Estimates, from a fitted model

For each compound: ML-estimated band gap energy [eV]; ML-estimated melting point [K]
Zr$_{0.97}$Ba$_{0.03}$O$_2$, 5.43 2717
Y12Fe4Ge3Se12O18, 1.45 1678
Tl$_2$Si(AsS$_3$)$_2$, 2.10 733
Y$_3$Al$_{15}$Si$_5$O$_{37}$, 7.78 1900
CsLaZnS3, 3.54 1442
Cd$_6$TeSe$_5$, 1.52 1438
O4C, 5.32 206
Rb$_{3.6}$Cs$_{0.4}$SnP$_4$Se$_{12}$, 1.99 788
Cd$_3$Ga$_{16}$O$_{28}$Rb$_2$, 3.94 1741
K$_4$CaZr$_2$Te$_3$O$_{16}$, 3.80 1662
WBr2O8, 3.85 556
Co$_{0.85}$Hg$_{0.15}$C$_2$N$_2$, 4.00 703
Tl$_6$MnSe$_4$, 0.85 790
RbH$_2$(BrO$_3$)$_3$, 5.15 465
Zn$_{0.02}$In$_{0.98}$Te$_{0.02}$As$_{0.98}$, 0.53 1144
Li4Eu2WSe4O17, 2.89 1063
In10Se14O, 1.62 1140
Ca$_{0.4}$Ba$_{1.6}$CdTeO$_6$, 3.59 1819
Sb0.1S3Bi1.9, 1.27 1007
Tm$_{0.27}$Y$_{0.73}$VO$_4$, 3.64 1999
GdSr2InSe5, 2.26 1463
Nb2AgAsS10, 1.66 928
Gd4Sc2CdS10, 1.95 1705
Sr1.6Ca0.4CoWO6, 2.37 1958